Estimates from a network trained on simulations for real and hypothetical materials (not first-principles results).

[ML-r2SCAN meta-GGA] CoTiN2 in C2/m: shear modulus = 133 GPa
[ML-r²SCAN+rVV10] PrAuS2 in Pbcm, (111) surface: specific surface energy = 0.76 J/m²